Surrogate-model predictions

crystal & functional & remark & ideal work of separation [J m-2] \\
\hline
I4/mmm TiH2(112) on Fm-3m Ag(110) & surrogate r²SCAN+rVV10 & - & 1.69 \\
Pnma NiGe(001) on Pmc21 AlInN2(110) [wurtzite (10-10)] & surrogate r²SCAN+rVV10 & this method failed a lab check: work of separation & 2.59 \\
body-centered cubic Nb (110)/monoclinic Zn2V2O7 (110) & surrogate r²SCAN+rVV10 & this method failed a lab check: work of separation & 2.86 \\
monoclinic Nb2Se (001)/CrSi2-type TaGe2 (10-10) & surrogate r²SCAN+rVV10 & - & 1.99 \\
TiAl-terminated Ti3AlN (111)/CuZn (110) interface & surrogate r²SCAN+rVV10 & this method has passed no lab check, and failed one on pairs that react & 3.34 \\
cubic BaSe (100)/cubic InSb (110) & surrogate r²SCAN+rVV10 & - & 0.29 \\
tetragonal SnO2 (100)/cubic RbBr (100) & surrogate r²SCAN+rVV10 & - & 0.37 \\
B3 BeTe (110)/α-NaFeO2-type KBiS2 (10-14) & surrogate r²SCAN+rVV10 & - & 0.42 \\
Fm-3m Co(111) on Pm-3m CsPbBr3(100) & surrogate r²SCAN+rVV10 & this method failed a lab check: work of separation & 1.09 \\
orthorhombic Ti3B4 (001)/cubic FeCo (110) & surrogate r²SCAN+rVV10 & - & 4.09 \\
cubic TbHg (111)/hexagonal Ru (0001) & surrogate r²SCAN+rVV10 & - & 3.47 \\
bct In (110)/orthorhombic perovskite KNbO3 (010) & surrogate r²SCAN+rVV10 & this method failed a lab check: work of separation & 0.56 \\
Cu3Au-type VIr3 (111)/hexagonal Nb2GaC (0001) & surrogate r²SCAN+rVV10 & - & 5.86 \\
cubic RbAu (110)/cubic ZnSe (100) & surrogate r²SCAN+rVV10 & - & 0.69 \\
cubic MgPd (110)/413 MAX phase AlTi4N3 (0001) & surrogate r²SCAN+rVV10 & - & 3.62 \\
orthorhombic CuSe2 (101)/orthorhombic Ba5Sb4 (201) & surrogate r²SCAN+rVV10 & this method failed a lab check: work of separation & 1.23 \\